Estimates from a network trained on simulations (not first-principles results):

We ran ML-r2SCAN on La<sub>5</sub>Ir<sub>2</sub>Ge<sub>5</sub> (C2/m) and found that its energy of formation is -0.88 eV per atom.

When a LaPd<sub>3</sub> contact to AlGaN<sub>2</sub>(10-10) is calculated with ML-r2SCAN, the interface energy is 1.02 J/m².

We ran ML-r2SCAN on the (13-41) face of zinc metastannate (ZnSnO<sub>3</sub>) (R-3c) and found that its adsorption energy of S by r2SCAN is 0.21 eV.

We ran ML-r²SCAN+rVV10 on a film of Ru(0001) on Cu<sub>2</sub>O(111) (cuprite type) (remark: this method failed a lab check) and found that its work of separation is 2.68 J/m².

We ran ML-r²SCAN+rVV10 on a film of Sr(111) on AlF<sub>3</sub>(01−12) (rhombohedral trifluoride type) (remark: this method failed a lab check) and found that its work of separation is 1.19 J/m².

We ran ML-r²SCAN+U and HSE06 on Sr<sub>2</sub>MnMoO<sub>6</sub> (C2) and found that its static permittivity is 32.8.

When Ba<sub>2</sub>La<sub>2</sub>MgTi<sub>3</sub>O<sub>12</sub> (P1) is calculated with ML-r2SCAN (remark: without LO-TO splitting), the top optical phonon is 802 cm⁻¹.

When a neutral N vacancy (V<sub>N</sub>) in Hf<sub>2</sub>GeN (P6<sub>3</sub>/mmc) (N-rich regime) is calculated with ML-r2SCAN, the defect formation energy is 3.85 eV.